Estimated by a model fitted to DFT

ML-predicted HSE06 gives As_Si-Na_i in diamond cubic silicon (remark: shallow levels aren't counted) a transition level ε(2+/0) measured from the VBM of 0.87 eV.

surrogate HSE06 predicts that Au on Ge's site next to Ba on Ge's site in zinc-blende SiGe (F-43m) (an ordered alloy) (remark: shallow levels aren't counted) has a transition level ε(1+/0) measured from the VBM of 0.27 eV.

ML-predicted HSE06 gives Hf on Al's site next to interstitial Mn in wurtzite AlN (P63mc) (remark: shallow levels aren't counted) a transition level ε(1+/0) measured from the VBM of 4.48 eV.

ML-predicted HSE06 gives C_O-Hf_La in hexagonal lanthana (P-3m1, No. 164) (remark: shallow levels aren't counted) a transition level ε(7+/5+) measured from the VBM of 2.31 eV.

ML-estimated HSE06 gives Ni_Ga-Na_i in β-gallium(III) oxide (remark: shallow levels aren't counted) a transition level ε(2+/1+) measured from the VBM of 0.66 eV.

ML-estimated HSE06 gives Cu_i-H_i in ferroelectric orthorhombic hafnia (remark: shallow levels aren't counted) a transition level ε(2−/4−) measured from the VBM of 5.97 eV.

ML-estimated HSE06 gives interstitial Fe next to interstitial H in rutile SnO2 (P42/mnm) (remark: shallow levels aren't counted) a transition level ε(3+/2+) measured from the VBM of 1.55 eV.

estimated HSE06 gives Ta on Zr's site next to interstitial Fe in monoclinic ZrO2 (P21/c) (remark: shallow levels aren't counted) a transition level ε(1−/2−) measured from the VBM of 5.12 eV.

ML-estimated HSE06 gives Al_Si-N_O in α-quartz silica (P3_221, No. 154) (remark: shallow levels aren't counted) a transition level ε(1−/2−) measured from the VBM of 5.37 eV.

ML-estimated HSE06 gives N on O's site next to Sn on Ge's site in alpha-quartz GeO2 (P3121) (remark: shallow levels aren't counted) a transition level ε(0/1−) measured from the VBM of 3.43 eV.

estimated HSE06 predicts that a vacancy of N next to interstitial Ni in Si2N2O (Cmc21) (remark: shallow levels aren't counted) has a transition level ε(2+/1+) measured from the VBM of 0.88 eV.

surrogate HSE06 gives Ca_Ga-Mn_i in wurtzite gallium nitride (P6_3mc, No. 186) (remark: shallow levels aren't counted) a transition level ε(0/1−) measured from the VBM of 2.86 eV.

estimated HSE06 gives Fe_Al-V_Al in corundum (aluminum oxide) (remark: shallow levels aren't counted) a transition level ε(2−/3−) measured from the VBM of 2.51 eV.

ML-predicted HSE06 gives S_N-Sr_Si in β-silicon nitride (P6_3/m, No. 176) (remark: shallow levels aren't counted) a transition level ε(1+/0) measured from the VBM of 1.34 eV.

ML-estimated HSE06 gives Al on Mo's site next to interstitial Ni in 2H-MoS2 (P63/mmc) (remark: shallow levels aren't counted) a transition level ε(1−/2−) measured from the VBM of 0.95 eV.

ML-estimated HSE06 gives Fe_Zn-Ge_Zn in InGaZnO4 (IGZO) (P2/m, No. 10) (compositionally ordered alloy) (remark: shallow levels aren't counted) a transition level ε(3+/2+) measured from the VBM of 1.45 eV.

estimated HSE06 predicts that Al_Hf-Li_Zr in ordered Hf0.5Zr0.5O2 (Pc, No. 7) (compositionally ordered alloy) (remark: shallow levels aren't counted) has a transition level ε(1−/2−) measured from the VBM of 1.45 eV.

ML-HSE06 gives Mg_In-S_O in cubic indium(III) oxide (remark: shallow levels aren't counted) a transition level ε(5+/3+) measured from the VBM of 1.1 eV.

ML-HSE06 gives Zr_Al-Mn_i in cubic aluminum arsenide (remark: shallow levels aren't counted) a transition level ε(3+/2+) measured from the VBM of 0.06 eV.

ML-HSE06 gives Cl_C-Li_i in 4H-silicon carbide (remark: shallow levels aren't counted) a transition level ε(0/1−) measured from the VBM of 3.11 eV.

surrogate HSE06 gives Mn_Si-N_i in HfSiO4 (hafnium silicate) (I4_1/amd, No. 141) (remark: shallow levels aren't counted) a transition level ε(2−/3−) measured from the VBM of 5.08 eV.

estimated HSE06 predicts that La_B-W_B in cubic boron arsenide (F-43m, No. 216) (remark: shallow levels aren't counted) has a transition level ε(3+/2+) measured from the VBM of 0.27 eV.

estimated HSE06 predicts that Br_Te-Cl_i in cubic cadmium telluride (remark: shallow levels aren't counted) has a transition level ε(2+/0) measured from the VBM of 0.23 eV.

estimated HSE06 predicts that Ca_Be-K_i in wurtzite beryllium oxide (remark: shallow levels aren't counted) has a transition level ε(2+/1+) measured from the VBM of 0.12 eV.

ML-estimated HSE06 predicts that B_Mg-Li_i in B1 magnesium oxide (remark: shallow levels aren't counted) has a transition level ε(1+/0) measured from the VBM of 5.41 eV.

estimated HSE06 gives Cu_Al-Cr_i in rhombohedral LAO (R-3c, No. 167) (remark: shallow levels aren't counted) a transition level ε(1−/2−) measured from the VBM of 4.52 eV.